formula & space group & system & method & remark & result \\
\hline
stack with a mixed oxide of holmium (75%) and lithium (25%) between amorphous SiO$_{2}$ and amorphous HfO$_{2}$ & - & - & ML-r²SCAN & a learned potential made the glass; this method failed a lab check; the HfO2 is largely crystalline & threshold voltage shift -0.540 V \\
Ga$_{3}$Ge$_{2}$ & C2/c, monoclinic & neutral gallium-site vacancy ($\mathrm{V_{Ga}}$), Ga-rich regime & ML-r²SCAN & - & formation enthalpy 0.94 eV \\
MgCO$_{2}$(10-12) surface & P6$_{3}$/mmc, hexagonal & from the bulk band edges & ML-r²SCAN & - & VBM depth below vacuum 6.63 eV \\
Cr$_{2}$Hg$_{3}$Se$_{6}$ & C2/m, monoclinic & - & ML-r²SCAN & - & plasma frequency ω$_{p}$ 1.45 eV \\